Surrogate-model predictions

ML-HSE06 gives the Co<sub>i</sub>-Na<sub>Ga</sub> complex in wurtzite GaN (P6<sub>3</sub>mc) (remark: shallow levels aren't counted) a charge-state transition level (2+/+) referenced to the VBM of 0.11 eV.
ML-estimated HSE06 predicts that the Li<sub>i</sub>-Ca<sub>Hf</sub> complex in HfZrO<sub>4</sub> (Pc) (ordered alloy phase) (remark: shallow levels aren't counted) has a charge-state transition level (-/3-) referenced to the VBM of 5.48 eV.
surrogate HSE06 predicts that Au on Si's site next to Au on Si's site in diamond cubic Si (Fd-3m) (remark: shallow levels aren't counted) has a charge-state transition level (+/0) referenced to the VBM of 0.07 eV.
ML-HSE06 gives the Ni<sub>i</sub>-F<sub>O</sub> complex in cubic In<sub>2</sub>O<sub>3</sub> (remark: shallow levels aren't counted) a charge-state transition level (2+/+) referenced to the VBM of 1.93 eV.
ML-HSE06 predicts that the Ta<sub>Sn</sub>-Ge<sub>Sn</sub> complex in rutile SnO<sub>2</sub> (P4<sub>2</sub>/mnm) (remark: shallow levels aren't counted) has a charge-state transition level (2+/+) referenced to the VBM of 0.05 eV.
ML-HSE06 gives the Y<sub>Al</sub>-Mo<sub>Al</sub> complex in theta-Al<sub>2</sub>O<sub>3</sub> (remark: shallow levels aren't counted) a charge-state transition level (+/0) referenced to the VBM of 3.72 eV.
ML-estimated HSE06 predicts that interstitial Be next to interstitial K in cubic Y2O3 (Ia-3) (remark: shallow levels aren't counted) has a charge-state transition level (0/-) referenced to the VBM of 5.48 eV.
estimated HSE06 predicts that the Zr<sub>Be</sub>-Y<sub>Be</sub> complex in wurtzite BeO (remark: shallow levels aren't counted) has a charge-state transition level (2-/3-) referenced to the VBM of 9.15 eV.
surrogate HSE06 predicts that Mg on Si's site next to Se on N's site in β-Si3N4 (P63/m) (remark: shallow levels aren't counted) has a charge-state transition level (+/0) referenced to the VBM of 0.69 eV.
ML-estimated HSE06 predicts that Cu on Ga's site next to Zn on Ga's site in beta-Ga2O3 (C2/m) (remark: shallow levels aren't counted) has a charge-state transition level (2+/+) referenced to the VBM of 0.19 eV.
ML-predicted HSE06 gives Na on B's site next to Sn on B's site in BN (F-43m) (remark: shallow levels aren't counted) a charge-state transition level (+/0) referenced to the VBM of 1.2 eV.
estimated HSE06 predicts that the Sr<sub>Al</sub>-O<sub>N</sub> complex in 2H-AlN (remark: shallow levels aren't counted) has a charge-state transition level (+/0) referenced to the VBM of 0.68 eV.
ML-predicted HSE06 predicts that the Hf<sub>Zn</sub>-Ag<sub>Zn</sub> complex in InGaZnO<sub>4</sub> (P2/m) (ordered alloy phase) (remark: shallow levels aren't counted) has a charge-state transition level (2+/+) referenced to the VBM of 0.35 eV.
surrogate HSE06 gives Mn on Ge's site next to Si on Ge's site in α-quartz GeO2 (P3121) (remark: shallow levels aren't counted) a charge-state transition level (0/-) referenced to the VBM of 3.86 eV.
ML-predicted HSE06 gives the N<sub>S</sub>-La<sub>W</sub> complex in tungstenite (WS<sub>2</sub>) (P6<sub>3</sub>/mmc) (remark: shallow levels aren't counted) a charge-state transition level (-/2-) referenced to the VBM of 0.95 eV.
ML-estimated HSE06 gives the Sn<sub>Al</sub>-Mg<sub>La</sub> complex in rhombohedral perovskite LaAlO<sub>3</sub> (remark: shallow levels aren't counted) a charge-state transition level (+/0) referenced to the VBM of 0.27 eV.